Estimates, from a fitted model

# ML-estimated band gap [eV]
NaSr0.98Be0.02Sb: 1.28
NiMoSe4 (P2/c, No. 13): 0.36
NaAsRh2S10: 1.63
Tb4GaAsS9: 2.29
La3O4I: 4.70
PdI1.8N0.2O6: 1.77
Gd4Ti0.95Sn0.05Se4O4: 0.35
Cu0.54Al1.46Se1.9: 2.35